Mo6B4C (space group Pbam); ML-r2SCAN meta-GGA; product of bulk resistivity and mean free path (ρ_0λ) along the optimal axis 10.5 ×10⁻¹⁶ Ω m²
Ge2Os2Si2N (space group C2/m); ML-r2SCAN meta-GGA; product of bulk resistivity and mean free path (ρ_0λ) along the optimal axis 17.2 ×10⁻¹⁶ Ω m²
Ge2AuGa2 (space group P4/mbm); ML-r2SCAN meta-GGA; product of bulk resistivity and mean free path (ρ_0λ) along the optimal axis 11.1 ×10⁻¹⁶ Ω m²
Ca2MgZn2Ge3 (space group Cm); ML-r2SCAN meta-GGA; product of bulk resistivity and mean free path (ρ_0λ) along the optimal axis 44.3 ×10⁻¹⁶ Ω m²